# A fitted model's guesses

At the ML-r2SCAN level, Sc₄PtC₂Te (P6̄m2, No. 187) shows a permittivity at 633 nm (ε1) of 11.0.

At the ML-r2SCAN level, the barium palladium antimonide Ba₂Pd₂Sb₃ (C2/m, No. 12) shows a permittivity at 633 nm (ε1) of 0.5.

According to ML-r2SCAN, the V-Ru compound VRu (P4/mmm, No. 123) has a permittivity at 633 nm (ε1) of 11.1.

According to ML-r2SCAN, the La-Dy-Pt-Cu compound LaDyPtCu (Amm2, No. 38) has a permittivity at 633 nm (ε1) of -3.8.

According to ML-r2SCAN, the Ni-Au-Mn compound Ni₃Au₂Mn (P4/mmm, No. 123) has a permittivity at 633 nm (ε1) of -6.8.

According to ML-r2SCAN, the Sr-Y-Au-Al compound SrYAuAl₂ (P4/nmm, No. 129) has a permittivity at 633 nm (ε1) of -4.9.

At the ML-r2SCAN level, the Mg-Pd-Zr-Al compound Mg₂Pd₄Zr₃Al (P4̄m2, No. 115) shows a permittivity at 633 nm (ε1) of -3.3.

According to ML-r2SCAN, the Mg-In-Ga compound Mg₄In₄Ga (I4/mmm, No. 139) has a permittivity at 633 nm (ε1) of -39.8.